README: all listed values are machine-learned estimates of what the stated method would give and should not be cited as calculations or measurements. Some random noise has been added.

For reference, the surrogate DFT-r2SCAN segregation energy per atom (most stable interface position minus a position inside the semiconductor) for a single Co interstitial at the interface of TiSb on Si(001) (remark: an idealized interface) is -2.3 eV.
The value we adopt for the surrogate r2SCAN+rVV10 relaxed work of adhesion of an overlayer of W(110) on N-terminated tungsten carbide-structured TaN(10$\bar{1}$2) with a sheet density of 2.3e14 H atoms per cm² at the buried interface (remark: this method has passed no lab check, and failed one on pairs that react) is about 3.5 J/m².
For Mo on Si's site next to interstitial Na in diamond cubic Si (Fd-3m), the E$_{b}$ (neutral defects, > 0 is attractive) at the surrogate DFT-HSE06 level of theory is about 1.50 eV.
With exchange and correlation described by surrogate DFT-r2SCAN, the solute segregation energy (energy with the dopant at its preferred interface site less that with it in the semiconductor) for substitutional Sn on the Ge site at the interface of Ge(001) with an overlayer of amorphous Lu$_2$O$_3$ (remark: an idealized interface; a learned potential made the glass) is 0.0 eV.
The binding energy (positive if bound) for neutral pair from neutral constituents for a pair made of the Cu interstitial and a Na substitutional on Si in quartz (SiO2) (P3221), according to surrogate DFT-HSE06, is 9.21 eV.
Note that the surrogate DFT-r2SCAN segregation energy (energy change on moving the dopant from inside the semiconductor to its most stable interface site) for an interface between WGe$_2$ (MoSi2 type) and Si(001) containing an interstitial Ta atom (remark: an idealized interface) is -2.6 eV.
Our surrogate DFT-HSE06 estimate of the pair binding energy for neutral pair from neutral constituents (positive if bound) for a Nb–Fe defect pair (Nb_Si–Fe_Si) in diamond cubic silicon (Fd-3m, no. 227) is 2.7 eV.
Based on surrogate DFT-HSE06, the incremental interstitial binding energy for interstitial Cl bound to the vacancy-centred As2V cluster in silicon (remark: all defects neutral) is estimated at 4.0 eV.
Applied to the Cr interstitial at the boundary between Si(001) and a film of Na (remark: an idealized interface), surrogate DFT-r2SCAN gives the bulk-to-interface segregation energy as -0.82 eV.
The relaxed work of adhesion for Au(111) in contact with WB(112) across an interface containing B at 6.1 atoms per nm² (remark: this method has passed no lab check, and failed one on pairs that react), according to surrogate r2SCAN+rVV10, is about 2.51 J/m².
For the (La_Sr–Sc_i) defect complex in antiferrodistortive SrTiO3, we find the surrogate DFT-HSE06 complex binding energy (neutral pair from neutral constituents, energy cost of separating the pair) to be 0.20 eV.
Surrogate DFT-r2SCAN predicts the interfacial dopant segregation energy for Se occupying one Si site at the plane of contact between Sb and Si(111) (remark: an idealized interface) to be -1.5 eV.
